Compound & Space group & System & Theory & Remark & Result \\
\hline
Mg3Bi6O11 & P-3m1 & (01-11) surface & an ML model of the study of adsorption in HSE06+D4 (starting from r²SCAN's structures) & - & H* adsorption energy ΔE$_{ads}$ (hybrid DFT, HSE06+D4) -0.7 eV \\
rhombohedral potassium strontium plutonium oxide K$_{4}$SrPu$_{3}$O$_{12}$ & R$\bar{3}$, rhombohedral & - & ML-r²SCAN+U & without LO-TO splitting & top zone-centre optical mode 726 1/cm \\
amorphous SiMgO$_{x}$ (Si:Mg = 83:17) & - & - & ML-r²SCAN+rVV10 & a learned potential made the glass & Young's modulus of elasticity 72 GPa \\
cubic BrCs$_{4}$I$_{7}$Ta & Fm$\bar{3}$m, cubic & - & ML-r²SCAN+rVV10 & - & estimated band gap 0.5 eV \\
amorphous Ge–As–Te (16 at.% Ge, 40 at.% As and 44 at.% Te) & - & - & ML-r²SCAN with HSE06's shift & a learned potential made the glass; this method failed a lab check & estimated optical gap E$_{opt}$ from Tauc extrapolation 0.7 eV \\
monoclinic Ce$_{2}$SSe$_{2}$ & C2/m, monoclinic & - & ML-r²SCAN+rVV10 & - & estimated band gap 0.4 eV \\
orthorhombic Al$_{3}$Mg$_{2}$Mn$_{4}$Nb$_{3}$Ni$_{12}$ & Cmcm, orthorhombic & neutral vacancy on the Mn sublattice, Mn-rich limit & ML-r2SCAN & - & formation energy E$_{f}$ 1.3 eV \\
triclinic ordered Sr$_{0.5}$Ca$_{0.5}$InGeH & P1, triclinic & - & ML-r2SCAN & without LO-TO splitting & top zone-centre optical mode 1336 1/cm \\
orthorhombic Ba$_{2}$NNbO$_{3}$ & Cmcm, orthorhombic & Li at an interstitial site, in the growth limit that most favours this defect & ML-r²SCAN with HSE06 band edges & further charges may be stable & defect formation energy E^f for a mid-gap Fermi level 0.2 eV \\
VN(100) [Fm$\bar{3}$m] contact to RuSe$_{2}$(100) [Pa$\bar{3}$] & - & - & ML-r²SCAN+rVV10 with HSE06 band edges & this method failed a lab check & n-type Schottky barrier -0.2 eV \\
Ta$_{3}$W in contact with SiO$_{2}$ & - & - & ML-r2SCAN & a learned potential made the glass; this method failed a lab check & EWF 4.1 eV \\
triclinic BeGa$_{5}$Li$_{4}$Mg$_{4}$NaTe$_{20}$Zn$_{5}$ & P1, triclinic & - & ML-r2SCAN & - & shear modulus μ 17 GPa \\
orthorhombic Y-Rh compound YRh$_{2}$ & Pbam, orthorhombic & - & ML-r2SCAN & - & electron-phonon resistivity at 300 K 38 μΩ·cm \\
Na$_{2}$O(110) [Fm$\bar{3}$m] grown on AgBr(100) [Fm$\bar{3}$m], coincidence cell 2 & - & - & ML-r²SCAN+rVV10 & this method failed a lab check & separation work 0.9 J/m^2 \\
Ag3Zn2Ga & P-3m1 & - & ML-r2SCAN & - & Drude plasma frequency 8.2 eV \\
orthorhombic I$_{2}$Mo$_{2}$O$_{4}$Pb & Pnma, orthorhombic & - & ML-r2SCAN & - & isotropic average of the lattice thermal conductivity tensor at 300 K without isotopic disorder (phonon Boltzmann equation, r2SCAN meta-GGA) 3.0 W/m-K \\
rhombohedral aluminium oxide & R$\bar{3}$c, rhombohedral & Mg substitutional on Al & ML-HSE06 & further charges may be stable & acceptor ionization energy (0/−) 0.7 eV \\
Pt$_{3}$Si(10$\bar{1}$) [C2/m] contact to ThSe$_{2}$(001) [Pnma] & - & - & ML-r²SCAN+rVV10 with HSE06 band edges & this method failed a lab check & n-type Schottky barrier 0.5 eV \\
Na3NbSe4 & Pna21 & (100) surface & ML-r²SCAN+rVV10 & - & specific surface energy 0.3 J/m^2 \\
interface between AlN$_{0.78}$O$_{0.33}$ and Ga$_{2}$AsP & - & - & ML-r²SCAN with hybrid band edges & a learned potential made the glass; this method failed a lab check & electron tunneling barrier 1.0 eV \\
In2VSe4 & C2/m & (20-1) surface, from the bulk band edges & ML-r2SCAN & - & ionisation energy 5.0 eV \\
monoclinic Cr$_{2}$FeSSe$_{3}$ & Cm, monoclinic & - & ML-HSE06 & - & estimated band gap 1.4 eV \\
CoPd2 & Immm & - & ML-PBEsol & - & electron-phonon resistivity at 300 K 3.3 μΩ·cm \\
cubic vanadium(III) nitride & Fm$\bar{3}$m, cubic & - & ML-r2SCAN & - & average linear thermal expansion coefficient at 300 K 7 10⁻⁶/K \\
K17Fe5O16 & Cm & at 300 K & ML-r²SCAN+U & - & monoisotopic lattice thermal conductivity 0.9 W/m-K \\
monoclinic CrO$_{6}$Rb$_{4}$Sb & C2, monoclinic & - & ML-r²SCAN+U & - & m$_{h}$* 18 m_e \\
In$_{2}$AsP(001)/ZrMo$_{2}$ interface & - & - & ML-r²SCAN with HSE06 band edges & this method failed a lab check & n-type Schottky barrier -0.1 eV \\
tetragonal copper zinc aluminum selenide CuZn$_{2}$AlSe$_{4}$ & I$\bar{4}$2m, tetragonal & temp. 300 K & ML-r2SCAN & - & monoisotopic lattice thermal conductivity 9 W/m-K \\
Sb(0001)/rock salt-structured TiC(001) interface & - & - & ML-r²SCAN+rVV10 & this method failed a lab check & ideal work of separation (W$_{sep}$) 0.6 J/m^2 \\
orthorhombic scandium nickel tin phosphide Sc$_{2}$Ni$_{7}$SnP$_{6}$ & Pmn2$_{1}$, orthorhombic & - & ML-r2SCAN & - & shear modulus μ 72 GPa \\
InZrTe2 & R-3m & (01-12) surface & ML-r²SCAN+rVV10 & - & specific surface energy 0.4 J/m^2 \\
amorphous Al47Ca45H8 oxide & - & - & ML-r²SCAN with HSE06's shift & a learned potential made the glass; this method failed a lab check & estimated optical gap E$_{opt}$ from Tauc extrapolation 5.3 eV \\